Estimated by a model fitted to DFT

Formula, Space group, Case, Method, Remark, Result
corundum (Al2O3), -, Sr atom occupying an Al lattice site paired with a Fe atom occupying an Al lattice site, estimated HSE, -, binding energy (positive if they attract) (Fe_Al(+1) + Sr_Al(0) → Fe_Al–Sr_Al(+1)) 0.91 eV
HfZrO4 (hafnium zirconium oxide), "Pc, #7", "vacant Zr site paired with a Li atom occupying a Hf lattice site, alloy in an ordered configuration", ML-estimated HSE, -, binding energy (positive if they attract) (Li_Hf(-3) + v_Zr(-1) → Li_Hf–v_Zr(-4)) 0.43 eV
rutile O2Ti, "P42/mnm, #136", Ta atom occupying a Ti lattice site paired with a La atom occupying a Ti lattice site, estimated HSE, -, binding energy (positive if they attract) (La_Ti(-1) + Ta_Ti(+1) → La_Ti–Ta_Ti(0)) 0.01 eV
zinc blende SeZn, "F-43m, #216", "Va_{Se}-mediated F_{Se} diffusion, triply positive", ML-predicted HSE, -, migration barrier 1.49 eV
BeO, P63mc, "Sb migration by the vacancy mechanism, wurtzite, on Be's site, paired with a vacancy of Be, charge -1", ML-r²SCAN, -, migration barrier 2.58 eV
zinc-blende InP, F-43m, Si on P's site next to Zn on In's site, estimated HSE, shallow levels aren't counted, transition level above valence band (+2/+1) 0.08 eV
zinc-blende SiGe, F-43m, "S on Ge's site next to interstitial H, an ordered alloy", ML-HSE, -, binding energy (positive if they attract) (S_Ge(+1) + H_i(-1) → S_Ge–H_i(0)) 1.05 eV
4H-CSi, -, N atom occupying a Si lattice site paired with a Ga atom occupying a C lattice site, ML-predicted HSE, shallow levels aren't counted, transition level above valence band (+2/+1) 0.18 eV